Estimated by a model fitted to DFT

Q: What does surrogate DFT-HSE06 give for a Sc dopant on a Sn site next to an In dopant on a Sn site in rutile SnO2 (remark: shallow levels aren't counted)?
A: The (−2/−1) double acceptor level above the valence band is 1.5 eV.

Q: What does ML-DFT-HSE06 give for an Y dopant on a Ge site next to a Sb dopant on a Si site in zinc-blende Si0.5Ge0.5 (#216) (an ordered alloy)?
A: The complex binding energy for neutral defects (energy cost of separating the pair) is 1.5 eV.

Task: estimate the ML-estimated DFT-r2SCAN result for Ag_i diffusion in β-Ga2O3 (doubly positive).
Answer: migration barrier 0.32 eV

Task: estimate the ML-predicted DFT-HSE06 result for the Na interstitial next to the Fe interstitial in bixbyite Y2O3 (remark: shallow levels aren't counted).
Answer: (+2/+3) triple donor level below the conduction band 3.78 eV

Task: estimate the estimated DFT-r2SCAN result for N_i diffusion in α-quartz SiO2 (triply positive).
Answer: migration barrier 1.19 eV

Q: What does surrogate DFT-HSE06 give for a native O interstitial next to a Cl dopant on an O site in fluorite CeO2?
A: The complex binding energy for (Cl_O-O_i)′ from Cl_O^{•} + O_i′′ (energy cost of separating the pair) is 0.74 eV.

Task: estimate the ML-predicted DFT-HSE06 result for a Si dopant on an In site next to antisite O on the In sublattice in bixbyite In2O3 (#206).
Answer: complex binding energy for Fermi energy at mid-gap (energy cost of separating the pair) 0.81 eV

Task: estimate the surrogate DFT-HSE06 result for interstitial Li next to interstitial N in diamond cubic Si (Fd-3m).
Answer: complex binding energy for neutral defects (energy cost of separating the pair) 1.66 eV

Task: estimate the surrogate DFT-HSE06 result for a Sc dopant on a Si site next to a La dopant on a Si site in beta-Si3N4 (#176).
Answer: complex binding energy for neutral defects (energy cost of separating the pair) 0.82 eV

Task: estimate the ML-predicted DFT-HSE06 result for the Co interstitial next to a Re dopant on a W site in 2H-WSe2 (remark: shallow levels aren't counted).
Answer: (+1/+2) double donor level above the valence band 0.54 eV

Task: estimate the estimated DFT-HSE06 result for W on Al's site next to interstitial Cu in θ-Al2O3 (C2/m) (remark: shallow levels aren't counted).
Answer: (−1/0) acceptor level above the valence band 5.79 eV

Q: What does surrogate DFT-HSE06 give for Na on Hf's site next to a vacancy of Zr in HfZrO4 (Pc) (an ordered alloy)?
A: The complex binding energy for (Na_Hf-V_Zr)′′′′′′′ from Na_Hf′′′ + V_Zr′′′′ (energy cost of separating the pair) is -1.27 eV.

Q: What does ML-predicted DFT-HSE06 give for a Se dopant on a N site next to an I dopant on a N site in hexagonal BN (remark: shallow levels aren't counted)?
A: The (0/+1) donor level above the valence band is 4.75 eV.

Q: What does ML-DFT-HSE06 give for a native Ge interstitial next to a substitutional S atom in diamond-cubic Ge (#227)?
A: The complex binding energy for (S_Ge-Ge_i)^{••} from S_Ge^{×} + Ge_i^{••} (energy cost of separating the pair) is 1.98 eV.

Task: estimate the estimated DFT-HSE06 result for a Li dopant on a Zr site next to an In dopant on a Zr site in monoclinic ZrO2.
Answer: complex binding energy for (In_Zr-Li_Zr)′ from In_Zr′ + Li_Zr^{×} (energy cost of separating the pair) 0.58 eV

Task: estimate the surrogate DFT-HSE06 result for Zn on C's site next to interstitial Cu in C (Fd-3m).
Answer: complex binding energy for neutral defects (energy cost of separating the pair) 4.6 eV